Estimates, from a fitted model

compound | ML-estimated E_g [electron volts]
Ba0.9292Ca0.0808AgSb 0.75
AlTeRh 1.2
Na4MgGe2S6 (C2) 3.2
V4GaFe2CuS10 0.46
BiV2RhO8 (I4_1/amd) 1.4
Cu3Ho2KO5 3.1
In0.1Ga0.9Sb 0.63
Li0.98N0.02Mn2V2HO9 1.8
PdBrF 1.9
Mg2N0.03P0.97O3 6.2
Cr2Br2S 1.9
Ce2SeO2 2.3
Bi4La2Sr3O12 2.8
Mn2.89Ni0.11O4 2.0
Ba0.08Be0.92H2 5.5
Bi24CoO41 2.6